compound, method, remark, density [g/cm³]
non-crystalline SbSeS (atomic ratio Sb:Se:S = 13:65:22), ML-r2SCAN+rVV10, a learned potential made the glass, 4.10
"non-crystalline Hf–Pb–Si–O (16.7 at.% Hf, 16.7 at.% Pb, 5.4 at.% Si and 61.1 at.% O)", ML-r2SCAN+rVV10, a learned potential made the glass, 8.01